Estimated by a model fitted to DFT

tetragonal SrGa<sub>4</sub>(112) covered by α-Ta(110) by ML-predicted r2SCAN+rVV10 => ideal work of separation (W<sub>sep</sub>) 2.8 J m-2
monoclinic InNbO<sub>4</sub>(110) covered by tetragonal TaP(103) by ML-predicted r2SCAN+rVV10 (remark: this method failed a lab check: work of separation) => ideal work of separation (W<sub>sep</sub>) 1.1 J m-2
orthorhombic Ba<sub>2</sub>ZnAs<sub>2</sub>(110) covered by rhombohedral Y<sub>2</sub>C(0001) by ML-predicted r2SCAN+rVV10 (remark: this method failed a lab check: work of separation) => ideal work of separation (W<sub>sep</sub>) 0.9 J m-2
cubic CoCr<sub>2</sub>O<sub>4</sub>(110) covered by orthorhombic SrSnO<sub>3</sub>(001) by ML-predicted r2SCAN+rVV10 => ideal work of separation (W<sub>sep</sub>) 2.9 J m-2
tetragonal TeO<sub>2</sub>(100) covered by orthorhombic YGe<sub>3</sub>(010) by ML-predicted r2SCAN+rVV10 (remark: this method failed a lab check: work of separation) => ideal work of separation (W<sub>sep</sub>) 3.5 J m-2
face-centered cubic Pt(111) covered by monoclinic CoGe(110) by ML-predicted r2SCAN+rVV10 => ideal work of separation (W<sub>sep</sub>) 3.9 J m-2
orthorhombic PdSe<sub>2</sub>(001) covered by orthorhombic SrZrO<sub>3</sub>(010) by ML-predicted r2SCAN+rVV10 => ideal work of separation (W<sub>sep</sub>) 0.7 J m-2
Fm-3m Ir(110) on P42/nmc HfO2(001) by ML-predicted r2SCAN+rVV10 (remark: this method failed a lab check: work of separation) => ideal work of separation (W<sub>sep</sub>) 1.7 J m-2
Fm-3m Co2MnGa(110) on R-3m LaCuO2(01-12) by ML-predicted r2SCAN+rVV10 (remark: this method failed a lab check: work of separation) => ideal work of separation (W<sub>sep</sub>) 1.5 J m-2
CsCl-type TbMg(110) covered by body-centered cubic Na(111) by ML-predicted r2SCAN+rVV10 => ideal work of separation (W<sub>sep</sub>) 0.7 J m-2
tetragonal Ti<sub>5</sub>Si<sub>4</sub>(001) covered by D03-ordered Fe<sub>3</sub>Al(100) by ML-predicted r2SCAN+rVV10 => ideal work of separation (W<sub>sep</sub>) 4.3 J m-2
face-centered cubic Ag(111) covered by trigonal Ni<sub>2</sub>In<sub>3</sub>(01-11) by ML-predicted r2SCAN+rVV10 => ideal work of separation (W<sub>sep</sub>) 1.8 J m-2
Rh(111)/SrO(110) interface by ML-predicted r2SCAN+rVV10 (remark: this method failed a lab check: a work of adhesion's change between two substrates) => separation work 1.5 J m-2
tetragonal PbTiO<sub>3</sub>(100) covered by trigonal CaZn<sub>2</sub>P<sub>2</sub>(10-11) by ML-predicted r2SCAN+rVV10 => ideal work of separation (W<sub>sep</sub>) 1.2 J m-2
cubic NbN(100) covered by orthorhombic CoB(001) by ML-predicted r2SCAN+rVV10 => ideal work of separation (W<sub>sep</sub>) 3.1 J m-2
cubic PtP<sub>2</sub>(100) covered by rhombohedral Pt<sub>3</sub>Te<sub>4</sub>(0001) by ML-predicted r2SCAN+rVV10 (remark: this method failed a lab check: work of separation) => ideal work of separation (W<sub>sep</sub>) 0.8 J m-2